Approximate values from a learned model for materials that may not exist (not simulated directly).

TmMoO4F (C2/m), interstitial Cu / ML-HSE (remark: further charges may be stable; 4f levels left out) / trap level E<sub>t</sub> − E<sub>v</sub> (+/0) 4.21 eV
HfPdAu(105) surface (I4mm, #107) / ML-r²SCAN / surface energy per unit area 1.86 J/m2
Pd2Ti5Te2 (R-3m), (10-17) surface / ML-r2SCAN+rVV10 / workfunction 3.91 eV
LiAl7O2N6 (Pmc21) / ML-r²SCAN / low-frequency dielectric constant 7.9
Fe<sub>2</sub>Rh<sub>3</sub>Ge (P-42m, #111) / ML-r²SCAN / shear modulus G 76 GPa
NaPtVO<sub>4</sub>(001) surface (C2/m, #12) / ML-r2SCAN+rVV10 / VBM depth below vacuum 4.18 eV
BaSr3Al6Ga2Si4O24 (Pmm2) / ML-r²SCAN / hole eff. mass 7.7 m₀
Pb<sub>4</sub>PtIr<sub>3</sub>O<sub>14</sub> (Pmna, #53) / ML-r²SCAN / B<sub>0</sub> 170 GPa
TiHf<sub>2</sub>Cr<sub>3</sub>Re<sub>4</sub> (P-6m2, #187) / ML-r²SCAN / shear modulus G 88 GPa
Ag<sub>2</sub>SbO<sub>3</sub> (Pnn2, #34) / ML-HSE / electronic contribution to the dielectric constant 5.69
La<sub>9</sub>Ga<sub>4</sub> (I4/m, #87) / ML-r²SCAN / intraband plasma frequency 1.94 eV
melt-quenched amorphous silicon barium yttrium oxynitride (Si<sub>0.72</sub>Ba<sub>0.22</sub>Y<sub>0.06</sub>O<sub>0.538</sub>N<sub>0.808</sub>) / ML-r2SCAN with HSE06's shift (remark: a learned potential made the glass; this method failed a lab check) / estimated E<sub>g</sub> (Tauc) 4.32 eV
Rb<sub>4</sub>Mg<sub>3</sub>Mn<sub>3</sub>As<sub>2</sub>S<sub>11</sub> (P3m1, #156), S-site vacancy, defect formation energy minimized over growth conditions / ML-r2SCAN+rVV10 with HSE06 band edges (remark: further charges may be stable) / formation energy (E<sub>F</sub> = E<sub>g</sub>/2) 1.45 eV
monolayer GeSe on Ag(110) / ML-r2SCAN+rVV10 with HSE06 band edges (remark: this method failed a lab check) / n-SBH 0.74 eV
GaLa/amorphous alumina / ML-r²SCAN (remark: a learned potential made the glass) / unrelaxed W<sub>sep</sub> 2.49 J/m2
cobalt monosilicide/3C-SiC(100) interface / ML-r2SCAN with HSE06 band edges (remark: this method failed a lab check) / n-SBH 0.50 eV
V<sub>4</sub>GeS<sub>8</sub> (F-43m, #216) / ML-r²SCAN (remark: without LO-TO splitting) / ω<sub>max</sub>(Γ) 412 1/cm
LuV3C3 (R-3) / ML-HSE / shear modulus G 127 GPa
junction between β-Al<sub>0.25</sub>In<sub>0.5</sub>Ga<sub>1.25</sub>O<sub>3</sub> and β-Ga<sub>1.25</sub>Al<sub>0.75</sub>O<sub>3</sub> (substrate: β-Ga<sub>2</sub>O<sub>3</sub>(010)) / an ML model of a dielectric-dependent hybrid + SOC (remark: this method failed a lab check) / ΔE<sub>v</sub> (β-Al<sub>0.25</sub>In<sub>0.5</sub>Ga<sub>1.25</sub>O<sub>3</sub> relative to β-Al<sub>0.75</sub>Ga<sub>1.25</sub>O<sub>3</sub>) 0.12 eV
Gd<sub>6</sub>Y<sub>4</sub>O<sub>15</sub> (R-3c, #167) / ML-r2SCANh (remark: without LO-TO splitting) / ω<sub>max</sub>(Γ) 638 1/cm
melt-quenched amorphous Ge<sub>0.58</sub>Hf<sub>0.29</sub>Sb<sub>0.13</sub> / ML-r2SCAN+rVV10 (remark: a learned potential made the glass) / formation energy per atom (E<sub>form</sub>) -0.24 eV per atom
Sc2Ti3Ge3 (I4/m) / ML-r²SCAN / shear modulus G 66 GPa
Hf<sub>2</sub>CuAs (P2<sub>1</sub>/m, #11) / ML-r²SCAN / electrical resistivity at 300 K 31.3 μΩ cm
MnZn2NiSnO8 (C2), (30-1) surface / ML-r2SCAN+U / VBM depth below vacuum 6.46 eV